Properties predicted by machine learning for real and hypothetical materials

* Mo(110)–ML PtS2 interface: ML-r²SCAN+rVV10 work of separation without relaxation 2.34 J/m^2
* Sb(01-12)–ML PbI2 interface: ML-r²SCAN+rVV10 work of separation without relaxation 0.23 J/m^2
* TiC(100)–ML α-In2Se3 (tetrahedral In down) interface: ML-r²SCAN+rVV10 work of separation without relaxation 0.34 J/m^2
* Pt(100)–ML SnSe2 interface: ML-r²SCAN+rVV10 work of separation without relaxation 3.19 J/m^2
* 1T-TaS2–ML MoS2 interface: ML-r²SCAN+rVV10 work of separation without relaxation 0.31 J/m^2
* monolayer ZrS2 on Cd(0001): ML-r²SCAN+rVV10 work of separation without relaxation 0.59 J/m^2
* Pd(111)–ML HfSe2 interface: ML-r²SCAN+rVV10 work of separation without relaxation 1.23 J/m^2
* AuIn2(111)–ML MoSi2N4 interface: ML-r²SCAN+rVV10 work of separation without relaxation 0.29 J/m^2
* WSi2(110)–ML HfSe2 interface: ML-r²SCAN+rVV10 work of separation without relaxation 0.77 J/m^2
* Ag(111)–ML GeSe interface: ML-r²SCAN+rVV10 work of separation without relaxation 0.88 J/m^2
* monolayer SnS2 on Pt(111): ML-r²SCAN+rVV10 work of separation without relaxation 1.68 J/m^2
* monolayer BiOI on Ti(11-20): ML-r²SCAN+rVV10 work of separation without relaxation 1.50 J/m^2
* monolayer MoSSe (Se side down) on NiTe2: ML-r²SCAN+rVV10 work of separation without relaxation 0.30 J/m^2
* As(0001)–ML PtSe2 interface: ML-r²SCAN+rVV10 work of separation without relaxation 0.29 J/m^2
* TaC(100)–ML WSi2N4 interface: ML-r²SCAN+rVV10 work of separation without relaxation 0.44 J/m^2
* monolayer SnSe on Sn(101): ML-r²SCAN+rVV10 work of separation without relaxation 0.54 J/m^2